ML-DFT (r2SCAN) gives YTa4AgSO11 (No. 8) (remark: without LO-TO splitting) a maximum zone-center phonon frequency (no LO-TO splitting) of 925 1/cm.

ML-DFT (r2SCAN) predicts that Zr2Mg17 (No. 166) (remark: without LO-TO splitting) has a maximum zone-center phonon frequency (no LO-TO splitting) of 338 1/cm.

ML-DFT (r2SCAN) gives Sr3PtH4 (Cmcm) (remark: without LO-TO splitting) a maximum zone-center phonon frequency (no LO-TO splitting) of 1365 1/cm.

ML-DFT (r2SCAN) predicts that Zn3Cu3Te4Au3O8 (Fddd) (remark: without LO-TO splitting) has a maximum zone-center phonon frequency (no LO-TO splitting) of 619 1/cm.

ML-DFT (r2SCAN) predicts that K2ZnCuS4O16 (No. 7) (remark: without LO-TO splitting) has a maximum zone-center phonon frequency (no LO-TO splitting) of 1294 1/cm.

ML-r2SCAN+rVV10 gives CaY2Te4 (P2/m) (remark: without LO-TO splitting) a maximum zone-center phonon frequency (no LO-TO splitting) of 204 1/cm.

ML-r2SCAN+rVV10 predicts that ordered MnSe0.75S0.25 (No. 186) (remark: without LO-TO splitting) has a maximum zone-center phonon frequency (no LO-TO splitting) of 306 1/cm.

ML-DFT (r2SCAN) predicts that Hf2NiP (No. 11) (remark: without LO-TO splitting) has a maximum zone-center phonon frequency (no LO-TO splitting) of 347 1/cm.